Surrogate-model predictions

| compound | method | work of separation [J/m²] |
|---|---|---|
| W<sub>5</sub>Si<sub>3</sub>(110) [I4/mcm] deposited on LiPd(0001) [P-6m2] | ML-estimated r2SCAN+rVV10 | 3.7 |
| HgIn(01-12) [R-3m] deposited on NbTe<sub>2</sub>(20-1) [C2/m] | ML-estimated r2SCAN+rVV10 | 0.7 |